Machine-learning estimates, not calculations

Crystal & Space group & Case & Method & Result \\
\hline
low quartz (SiO2) & - & substitutional Na on the Si site immediately neighbouring an extra Li atom between lattice sites & ML-estimated HSE06 & reaction energy gain for Na_Si(-1) + Li_i(+1) → Na_Si–Li_i(0) 2.25 eV \\
wurtzite AlN & P63mc & Si_N substitutional defect adjacent to the Fe interstitial & estimated HSE06 & binding energy of the pair in charge state +1 1.42 eV \\
polar orthorhombic HfO2 & - & complex of P substituting for Hf and an O_i interstitial & ML-estimated HSE06 & binding energy (positive if they attract) (P_Hf(+1) + O_i(0) → P_Hf–O_i(+1)) 0.66 eV \\
4H-SiC & - & La_Si substitutional defect as a nearest neighbour of substitutional Al on the Si site & ML-predicted HSE06 & binding energy associated with Al_Si(0) + La_Si(+1) → Al_Si–La_Si(+1) 0.55 eV \\